Estimates for ideal, clean interfaces

hexagonal PtSb(10-10)/hexagonal HfB2(11-20) interface by ML-predicted r²SCAN+rVV10 -> separation work 2.4 J m⁻²
Ta-terminated Ta2AlC(0001)–Cu(111) interface by ML-predicted r²SCAN+rVV10 (remark: this method has passed no lab check, and failed one on pairs that react) -> ideal work of separation (W_sep) 4.4 J m⁻²